Machine-learning estimates, not calculations

HfZrO4 (HZO) in Pc, monoclinic, Be-O pair (Be_Hf–O_i), an ordered alloy by estimated HSE -> E_bind (Fermi level at the host's own trapped hole's level, > 0 is attractive) 0.85 eV
diamond cubic silicon, Pt-Cr pair (Pt_Si–Cr_i) by estimated HSE -> E_bind (Pt_Si^0 + Cr_i^1+ -> (Pt_Si–Cr_i)^1+, > 0 is attractive) 0.85 eV
CaF2 (calcium fluoride) in Fm-3m, cubic, As-H pair (As_F–H_i) by ML-predicted HSE (remark: shallow levels aren't counted) -> (2+/1+) CTL above the VBM 2.77 eV
bixbyite In2O3 in Ia-3, Zn on In's site next to interstitial Fe by ML-estimated HSE -> E_bind (Zn_In^1- + Fe_i^1+ -> (Zn_In–Fe_i)^0, > 0 is attractive) 0.93 eV
Ga2O3 in C2/m, Co migration by the interstitial mechanism, β-phase, charge +2 by ML-r²SCAN -> migration barrier 0.28 eV
HfSiO4 (hafnium silicate) in I4_1/amd, tetragonal, Be-Cu pair (Be_Si–Cu_i) by surrogate HSE (remark: shallow levels aren't counted) -> (1+/0) CTL above the VBM 1.36 eV
α-Al2O3 in R-3c, Be on Al's site next to Si on Al's site by estimated HSE -> E_bind (Be_Al^1+ + Si_Al^1+ -> (Be_Al–Si_Al)^2+, > 0 is attractive) -0.08 eV
rutile SnO2 in P42/mnm, Mg on Sn's site next to Mn on Sn's site by ML-HSE -> E_bind (Mg_Sn^0 + Mn_Sn^1+ -> (Mg_Sn–Mn_Sn)^1+, > 0 is attractive) 1.21 eV
cubic yttrium oxide in Ia-3, cubic, As-C pair (AsO–CO) by estimated HSE (remark: shallow levels aren't counted) -> (5+/3+) CTL below the CBM 3.3 eV
alpha-gallium nitride, Be-Mn pair (Be_Ga–Mn_i) by surrogate HSE -> E_bind (Be_Ga^1- + Mn_i^1+ -> (Be_Ga–Mn_i)^0, > 0 is attractive) 1.5 eV
fluorite-type nickel disilicide, Va_Si-mediated In_Si diffusion by ML-predicted r²SCAN -> migration barrier 1.96 eV
rhombohedral lanthanum aluminate, Mg-Mn pair (MgLa–MnAl) by ML-estimated HSE (remark: shallow levels aren't counted) -> (1+/0) CTL above the VBM 1.02 eV
AlN in P63mc, Sr migration by the vacancy mechanism, wurtzite, on Al's site, paired with a vacancy of Al, charge -4 by ML-predicted r²SCAN -> migration barrier 2.88 eV
hcp titanium, Va_Ti-mediated Sr_Ti diffusion by ML-r²SCAN -> migration barrier 1.09 eV
Si2N2O (disilicon dinitride oxide) in Cmc2_1, orthorhombic, Fe-Y pair (FeSi–YSi) by surrogate HSE -> E_bind (Fe_Si^2- + Y_Si^1- -> (Fe_Si–Y_Si)^3-, > 0 is attractive) -1.15 eV
cubic gallium antimonide, Cl-Si pair (ClSb–SiGa) by estimated HSE -> E_bind (neutral defects, > 0 is attractive) 0.5 eV